crystal; symmetry; case; method; remark; result
ordered Mg0.5Hg0.5S (10-17) surface; R-3m; -; ML-r²SCAN+rVV10; -; surface energy 0.43 J/m2
LaLi3SrBa4O13; Pnnm; -; ML-r²SCAN; -; static permittivity 17.6
Ti4Zr8Mg4C3N; R3m; -; ML-r²SCAN; -; plasma frequency 2.01 eV
FeInTi6TeO16; P1; -; ML-r²SCAN+U; -; mean electron mass 8.1 m_e
Al2NiO; P-4m2; -; ML-r²SCAN; without LO-TO splitting; top optical phonon 604 cm-1
amorphous 63.9TiO2·20.4Bi2O3·15.6Nb2O5; -; -; ML-r²SCAN with HSE06's shift; "a learned potential made the glass; this method failed a lab check"; estimated Tauc gap 3.77 eV
film of V (110) on TlBiS2 (10-11), lattice match 2; -; -; ML-r²SCAN+rVV10; this method failed a lab check; work of separation 3.08 J/m²
InSb (110)/CdP2 (100); -; -; ML-r²SCAN+rVV10 with HSE06 band edges; -; valence offset (film less substrate) 0.68 eV
Pt2Ni4Ga2In2ZnLa2; P3m1; -; ML-r²SCAN; -; estimated band gap 0.00 eV
amorphous 51.5La2O3·40.9TiO2·7.6SiO2; -; -; ML-HSE; a learned potential made the glass; estimated gap with tail states 4.78 eV
elemental silver; P6_3/mmc; dilute solid solution of scandium; ML-r²SCAN; -; heat of solution from its element -0.44 eV
Ag3In2Y4Li3O12; P6_3mc; -; ML-r²SCAN+rVV10; -; hole mass 3.16 m_e
Ni2LaNB; Imma; -; ML-r²SCAN; -; energy of formation -0.73 eV/atom
GaN (000-1) contacted by RhBi; -; -; ML-r²SCAN with HSE06 band edges; this method failed a lab check; electron barrier 2.10 eV
Cs3Se4; R-3m; (Cs_Se + Se_Cs) defect complex, charge: 0; ML-r²SCAN+rVV10; -; energy to exchange two nearby atoms 2.51 eV
HgMg5S6; C2/c; -; ML-r²SCAN and PBEsol+U; -; electronic permittivity 6.38
Zn15Nd2Ge2; R-3m; -; ML-r²SCAN; 4f levels left out; estimated band gap 0.00 eV
ZnO/AlGaN (Al content 31.25%) heterojunction on a (0001) AlN substrate; -; -; ML-HSE06 with spin–orbit coupling; this method failed a lab check; electron barrier from the first layer into the second 0.81 eV
film of RuAl (110) on LiTaO3 (10−10); -; -; ML-r²SCAN+rVV10 with HSE06 band edges; -; electron barrier 1.41 eV
amorphous 46SiO2·39.1ZrO2·14.9La2O3; -; -; ML-r²SCAN; a learned potential made the glass; static dielectric constant 14.8
Al2PtPdZr2; P-6m2; -; ML-r²SCAN; -; plasma frequency 4.46 eV
Cr2Ra3S6; R-3c; -; ML-r²SCAN; -; estimated band gap 1.40 eV
Mg3RuSc3Sb2; P-62m; -; ML-r²SCAN; -; shear modulus 41.7 GPa
amorphous 56B2O3·36Al2O3·8Na2O; -; -; ML-r²SCAN; a learned potential made the glass; static dielectric constant 5.22
Hg3PtO8B2; C2/m; -; ML-r²SCAN; -; mean electron mass 0.77 m_e
HgCu2SiSe3S; Pmn2_1; temperature: 300 K; ML-r²SCAN+rVV10; -; isotopically pure lattice thermal conductivity 1.10 W/(m K)
In2TeS2 (103) surface; Pnma; -; ML-r²SCAN+rVV10; -; surface energy 0.46 J/m2
SnGa2ZnP4; I-42m; -; ML-r²SCAN+rVV10; -; mean lattice thermal conductivity with one isotope of each element at 300 K by the Boltzmann equation in r2SCAN 58 W/(m K)
amorphous Ge68Ca22B10 oxide; -; -; ML-r²SCAN+rVV10; a learned potential made the glass; formation energy -2.10 eV/atom
Nb3S4; P-3m1; -; ML-r²SCAN+rVV10; -; energy of formation -1.22 eV/atom
SnCaCs2Br6; P2_1/c; -; ML-r²SCAN+rVV10; -; hole mass 1.48 m_e
Mn2Mg5O8; P1; -; ML-HSE; -; electronic permittivity 3.74